Approximate values from a learned model for known or invented materials (not calculations).

According to ML-r2SCAN with HSE06 band edges, a Zr2Cu/ZnO(10-10) Schottky junction (remark: this method failed a lab check) has an electron barrier of -0.24 eV.

According to ML-r2SCAN+rVV10, Pbam PbZrO3(001) with a F-43m ScPdSb(100) overlayer (remark: this method failed a lab check) has a work of separation of 1.33 J/m².

According to ML-r2SCAN, Ca5MgIn4 in P4/mmm has a formation energy of -0.46 eV per atom.

At the ML-r2SCAN with HSE06 band edges level, an YRh2/AlGaN2(000-1) Schottky junction (remark: this method failed a lab check) shows an electron barrier of 1.13 eV.